Surrogate-model predictions

* I4/mmm TiGa3(112) on a C2/c BiVO4(010) substrate: surrogate r2SCAN+rVV10 (remark: this method failed a lab check: work of separation) interface separation energy 1.49 J/m^2